| crystal | symmetry | system | functional | surface energy per unit area [J m⁻²] |
|---|---|---|---|---|
| NiCuP (nickel copper phosphide) | P4/nmm, no. 129 | (1 0 4) surface | ML-r2SCAN | 0.90 |